A fitted model's guesses for real and hypothetical materials (not calculations).

the AlN(000-1)–Fe3Sn interface was studied in ML-r2SCAN with HSE06 band edges (remark: this method failed a lab check), where its electron Schottky barrier equals 3.01 eV. TaRh3 on 3C-SiC(110) was studied in ML-r2SCAN with HSE06 band edges (remark: this method failed a lab check), where its electron Schottky barrier equals 0.75 eV. Within ML-r2SCAN with HSE06 band edges, the 6H-SiC(000-1)–LaSe interface (remark: this method failed a lab check) is found to have an electron Schottky barrier of 2.63 eV. the InGaP2(001)–YC2 interface was studied in ML-r2SCAN with HSE06 band edges (remark: this method failed a lab check), where its electron Schottky barrier equals 0.62 eV. Within ML-r2SCAN with HSE06 band edges, Rh2Si on Ga2AsP(110) (remark: this method failed a lab check) is found to have an electron Schottky barrier of 1.02 eV. Within ML-r2SCAN with HSE06 band edges, the 6H-SiC(0001)–PtCoO2 interface (remark: this method failed a lab check) is found to have an electron Schottky barrier of 1.60 eV. Within ML-r2SCAN with HSE06 band edges, TiRe on Ga2AsSb(001) (remark: this method failed a lab check) is found to have an electron Schottky barrier of 0.06 eV. Within ML-r2SCAN with HSE06 band edges, Zr2Ga on InAs(001) (remark: this method failed a lab check) is found to have an electron Schottky barrier of -0.45 eV.